Estimates, from a fitted model

Columns: ML-estimated room-temperature thermal conductivity [W/(m K)]; ML-estimated highest phonon frequency ω_max [wavenumbers]; ML-estimated Debye temperature [K]; ML-estimated melting point T_m [kelvin]
SbCu0.6375Ag0.2In0.1125Se2, 0.73 221 188 812
Fm-3m Cd₂Si, 10.5 202 271 859
Pr0.25Nd0.75Sb, 7.7 159 230 2166
CaSnF₄, 1.33 475 283 849
CdGeNi₂, 34.3 237 267 1211